According to ML-DFT-r2SCAN, largely disordered Fe$_3$Cr on a-HfO$_2$, interfacial oxygen 4.5 nm⁻² (remark: a learned potential made the glass) has a work of separation with slabs frozen at the interface geometry of 2.75 J/m2.

At the ML-DFT-r2SCAN level, AuPtBi$_4$InS$_{10}$ [F$\bar{4}$3m, cubic] (temperature: 300 K) shows a κ$_{lat}$ without phonon-isotope scattering of 0.54 W/m-K.